ordered Ba0.25Sr0.75Tb2PdO5 in P21/m was studied in ML-r2SCAN, where its vibrational Helmholtz free energy at 600 K equals -87 meV/atom.
Within ML-r²SCAN+rVV10, Br4Na2Sr in Pbam is found to have an E_coh of 3.45 eV/atom.
Within ML-r2SCAN, C3GeNb6 in P21/m is found to have an E of 269 GPa.
AlGeAsOs5 in P4/mmm was studied in ML-r2SCAN, where its imaginary part of the interband dielectric function at 1.25 eV equals 20.3.
GdGeKRu3Si2 in P4/nmm was studied in ML-r2SCAN, where its Pugh's ratio B/G equals 1.44.
Within ML-r²SCAN+rVV10, NbPd3 (001) [I4/mmm]/PdHg (111) [P4/mmm] is found to have a shortest interfacial contact distance of 2.67 Å.
GaRh6Sc5 in Immm was studied in ML-r2SCAN, where its reflectivity for light of wavelength 633 nm equals 54.0 %.
Br2Ca3I6Mg in C2/m was studied in ML-r²SCAN+SOC, where its band gap E_g including spin-orbit coupling (r2SCAN) equals 3.99 eV.